- Pr2GeS5 (#55): ML-r2SCAN minimum lattice thermal conductivity κ_min 0.77 W m⁻¹ K⁻¹